Task: estimate the ML-r2SCAN meta-GGA result for Ca3CrIrO6 (R-3c) (at 300 K).
Answer: lattice thermal conductivity 5.0 W/(m K)